Machine-learning estimates, not calculations

Calculations on W occupying one Hf site and W on the Hf sublattice on neighbouring sites in monoclinic HfO2 with estimated HSE06 (remark: shallow levels aren't counted) yield a ε(0/-1) above the valence band maximum of 4.79 eV.
Calculations on the +5 state of Ta(i) in SiC (F-43m) (3C) with surrogate r2SCAN yield an activation energy for migration of 2.95 eV.